Learned estimates of DFT results for materials that may not exist (not first-principles results).

crystal	symmetry	functional	remark	result
TiGe2Te4S2	R-3	ML-hybrid DFT (HSE06)	-	predicted band gap 0.51 eV
CoGa(111) on top of BaZnF4(010)	-	ML-r2SCAN+rVV10 with HSE06 band edges	this method failed a lab check	electron barrier 1.54 eV
R-3m Bi3Se4(0001) on R-3m MgB9N(10-11)	-	ML-r2SCAN+rVV10 with HSE06 band edges	this method failed a lab check	electron barrier 1.34 eV
Li3AlSiO5	Pna21	ML-DFT (r2SCAN)	-	electronic permittivity by r2SCAN 2.58